Estimated by a model fitted to DFT

Q: What does ML-predicted HSE06 give for S_C with a neighbouring V_C in the 0 charge state in SiC (3C)?
A: The migration barrier is 4.29 eV.